Surrogate-model predictions for materials that may not exist

amorphous Ge74Ti26; ML-DFT-r2SCAN (remark: a learned potential made the glass); low-frequency dielectric constant 22.2
tetragonal Al2Ta in I41/amd, No. 141, (116) surface; ML-RPBE; adsorption energy of atomic hydrogen at the GGA-RPBE level -0.43 eV
monoclinic N2PdZr in Pc, No. 7; ML-DFT-r2SCAN; predicted bandgap 0.00 eV
Ta(110) (Im-3m)/Zn2PN3(100) (Cmc21); ML-r2SCAN+rVV10 with HSE06 band edges (remark: this method failed a lab check); Schottky barrier to the conduction band 1.59 eV